Neither calculated nor measured, every value below is a machine-learned model's estimate of what the named method would find. Some random noise has been added.

Density functional theory with estimated r2SCAN puts the bulk-to-interface transfer energy (dopant energy at the best interface site minus that in the semiconductor) for an interstitial Mn atom at the interface of NbS on Si(001) (remark: an idealized interface) at -1.6 eV.
If estimated r2SCAN is used for In substituting for Si at an interface site in the Pt2Si (ThH2 type)/Si(110) stack (remark: an idealized interface), the resulting segregation energy (best interface site versus semiconductor bulk, negative values favour pile-up) is -1.3 eV.
Within the estimated r2SCAN approximation, the solute segregation energy (energy with the dopant at its preferred interface site less that with it in the semiconductor) for the N interstitial at the boundary between Si(001) and a film of LaC2 (remark: an idealized interface) takes the value -3.6 eV.
Within estimated r2SCAN, the segregation energy per dopant atom for an extra Pt atom between lattice sites at the Ge(001) face beneath a layer of GdSi2 (remark: an idealized interface) comes to -4.2 eV.
In the estimated r2SCAN description of amorphous SnO2 on Si(001) with S occupying one Si site at the interface (remark: an idealized interface; a learned potential made the glass), the bulk-to-interface transfer energy (dopant energy at the best interface site minus that in the semiconductor) is -1.97 eV.
For reference, the estimated r2SCAN interfacial segregation energy (energy at the preferred interface site, taking the semiconductor interior as zero) for substitutional Zn on the Si site sitting between the Au film and the SiGe(001) surface (remark: an idealized interface) is about -0.5 eV.
If you need the best-site segregation energy for S on a host lattice site at the interface of SiGe(001) with an overlayer of CoSi2 (fluorite type) (remark: an idealized interface), estimated r2SCAN gives -2.07 eV.
Question: For a single Te atom replacing Si at the Si(001) face beneath a layer of Cr (bcc) (remark: an idealized interface), what is the energy of segregation (dopant at the optimal interface site minus dopant in the semiconductor) in estimated r2SCAN? Answer: about -1.18 eV.
Our estimated r2SCAN estimate of the segregation energy for a substitutional Zn atom at the buried interface of Ni3Si-covered Ge(111) (remark: an idealized interface) is -0.46 eV.
According to estimated r2SCAN, the interface segregation energy (lowest-energy interface site minus semiconductor bulk site) for the F interstitial at the interface between Pt and Ge(111) (remark: an idealized interface) equals -0.7 eV.
[estimated r2SCAN] The bulk-to-interface segregation energy for vanadium at an interstitial site at the Si(111) face beneath a layer of Rh (remark: an idealized interface) is about -1.78 eV.
The estimated r2SCAN data give the interface segregation energy for an interstitial Ta atom at the buried interface of Sn (white tin)-covered Si(110) (remark: an idealized interface) as -1.44 eV.
Result for the Nb_i defect at an interface site in the PdCu3 (relaxed from COD 5910109)/Si(111) stack (remark: an idealized interface), estimated r2SCAN level, solute segregation energy (energy with the dopant at its preferred interface site less that with it in the semiconductor): about -1.6 eV.
Q: What is the estimated r2SCAN segregation energy per atom (most stable interface position minus a position inside the semiconductor) for Sb at a site normally held by Si placed at the amorphous Lu0.8Ti0.2O1.6-on-Si(001) interface (remark: an idealized interface; a learned potential made the glass)? A: -0.32 eV.
Based on estimated r2SCAN, the segregation energy (dopant energy at the best interface site minus that inside the semiconductor) for a single Pt interstitial in the interfacial region of amorphous Nb2O5/Si(001) (remark: an idealized interface; a learned potential made the glass) is estimated at -2.1 eV.
